ML-r2SCAN+rVV10 gives C₁₂H₁₄InN₂O₂S₂ (P-1) a heat of formation of -0.20 eV per atom.

ML-HSE06+SOC gives an In₀.₃₇₅Al₀.₁₈₇₅Ga₀.₄₃₇₅N/ZnO heterostructure (substrate: GaN(0001)) (remark: this method failed a lab check) a conduction band offset (ZnO relative to In₀.₃₇₅Al₀.₁₈₇₅Ga₀.₄₃₇₅N) of 0.35 eV.

ML-DFT-r2SCAN predicts that a TaNi₂Ga/GaN(10-10) stack has an interfacial energy of 1.41 J/m^2.

ML-r2SCAN+rVV10 gives P4₂/nmc ZrO₂(001) with a Fm-3m Ac(100) overlayer, fit 2 (remark: this method failed a lab check) an interfacial work of separation of 1.58 J/m^2.

ML-r2SCAN+rVV10 predicts that AgP₃Se₆ (P222₁) (T/K = 300) has an isotopically pure κph of 0.53 W m⁻¹ K⁻¹.

ML-r2SCAN+rVV10 gives amorphous Mn55Al34Ba11 oxide (remark: a learned potential made the glass) a modulus of elasticity of 62 GPa.

ML-DFT-r2SCAN predicts that Sr₃Ti₂SiRh₆O₁₈ (P-1) has a r2SCAN electronic dielectric constant of 5.88.

ML-DFT-HSE06 gives interstitial H in CaGeO₃ (Cmcm) (remark: further charges may be stable) a donor level (1+/0) above Ev of 4.46 eV.

ML-DFT-r2SCAN gives Ag₂₁In₉ZnMg₇ (I-4m2) a heat of formation of -0.10 eV per atom.

ML-HSE06+SOC predicts that an In₀.₂₅Al₀.₇₅As₀.₆₂₅Sb₀.₃₇₅/InₓAl₁₋ₓAs (x = 0.5) heterostructure (substrate: GaAs₀.₃₇₅Sb₀.₆₂₅(001)) (remark: this method failed a lab check) has a conduction band offset (In₀.₅Al₀.₅As relative to In₀.₂₅Al₀.₇₅As₀.₆₂₅Sb₀.₃₇₅) of -0.49 eV.

ML-DFT-r2SCAN gives Ir₂RuB₃ (P-62m) a Drude plasma frequency of 4.88 eV.

ML-DFT-HSE06 predicts that Ge-site P in Ge₅Si₁₁ (P1) (remark: further charges may be stable) has a donor level (1+/0) above Ev of 1.04 eV.